Rough figures, taken from calculations and perturbed at random

approximate HSE06 gives O on the F sublattice paired with an extra F atom between lattice sites at nearest-neighbour distance in CaF2 (Fm-3m) (remark: O_F–F_i(+2) has rearranged away from the named sites; the host may rearrange around O_F(+2)) a fixed-charge binding energy (q = +2) of 0.58 eV.

approximate HSE06 gives La on Hf's site next to interstitial H in m-HfO2 (remark: the host may rearrange around La_Hf–H_i(+2)) a position of the +2/+1 level above the VBM of 0.15 eV.

approximate HSE06 gives interstitial H next to interstitial O in monoclinic ZrO2 a binding energy (positive if they attract) (H_i(+1) + O_i(-2) → H_i–O_i(-1)) of 0.57 eV.

approximate HSE06 gives the nearest-neighbour configuration of the P_Si substitutional defect and Cl occupying one C site in 4H-SiC a 0/-1 ionization level above the VBM of 3.17 eV.

approximate r2SCAN gives vacancy-mediated Y_Al (V_Al partner) in charge state -3 in wurtzite AlN a kinetic barrier to long-range diffusion (within the (0 0 1) plane) of 2.72 eV.

approximate HSE06 gives the N-on-O substitution with substitutional N on the O site as its nearest neighbour in wurtzite ZnO (P63mc) a thermodynamic +2/-1 level above the valence band of 1.82 eV.

approximate HSE06 gives titanium in place of one hafnium atom next to an Y_Zr substitution in Hf0.5Zr0.5O2 in hafnia's polar orthorhombic form, with Hf and Zr in alternate (001) planes a E(0/-1) − E_VBM of 0.16 eV.

approximate HSE06 gives a complex of a Si_Ga substitution and a V_N vacancy in wurtzite GaN a +1/0 thermodynamic level below the CBM of 0.19 eV.

approximate HSE06 predicts that a complex of titanium replacing a molybdenum atom and a molybdenum vacancy in molybdenite (MoS2) (P63/mmc) has a neutral-state association energy of 0.8 eV.

approximate HSE06 gives Si occupying one Ga site and a single H interstitial side by side in zinc-blende GaAs (F-43m) a binding energy of the neutral pair of 2.24 eV.

approximate HSE06 gives the Cl_O-Mg_Al complex in α-Al2O3 (R-3c) a defect-pair binding energy for Cl_O(+1) + Mg_Al(+1) → Cl_O–Mg_Al(+2) of 0.88 eV.

approximate HSE06 gives the Be_C substitutional defect paired with As substituting for C at nearest-neighbour distance in diamond a binding energy in the neutral charge state of 6.22 eV.